Output of a DFT surrogate (not calculations).

Task: estimate the ML-r²SCAN+rVV10 result for amorphous Y0.5Hf0.5O1.34N0.27 (remark: a learned potential made the glass).
Answer: Young's modulus 128 GPa

Q: What does ML-r²SCAN+rVV10 give for amorphous Si58C34N8 at 2.439 g/cm³ (remark: a learned potential made the glass)?
A: The Young's modulus is 175 GPa.

Task: estimate the ML-r²SCAN+rVV10 result for amorphous Ta2O5–Y2O3 (68 mol% Ta2O5, 32 mol% Y2O3) (remark: a learned potential made the glass).
Answer: Young's modulus 99 GPa

Q: What does ML-r²SCAN+rVV10 give for amorphous SiO2–GeO2–B2O3–MgO (39.1 mol% SiO2, 38 mol% GeO2, 11.7 mol% B2O3, 11.2 mol% MgO) (remark: a learned potential made the glass)?
A: The Young's modulus is 52.1 GPa.

Task: estimate the ML-r²SCAN+rVV10 result for amorphous Al2O3–TiO2–La2O3 (73.9 mol% Al2O3, 19.8 mol% TiO2, 6.3 mol% La2O3) (remark: a learned potential made the glass).
Answer: Young's modulus 145 GPa

Q: What does ML-r²SCAN+rVV10 give for amorphous Ge47Te27S26 (at.%) (remark: a learned potential made the glass)?
A: The Young's modulus is 29.5 GPa.

Task: estimate the ML-r²SCAN+rVV10 result for amorphous Zr7Sb19Se74 (at.%) (remark: a learned potential made the glass).
Answer: Young's modulus 19.2 GPa

Task: estimate the ML-r²SCAN+rVV10 result for amorphous In18Sb6Te76 (at.%) (remark: a learned potential made the glass).
Answer: Young's modulus 22.0 GPa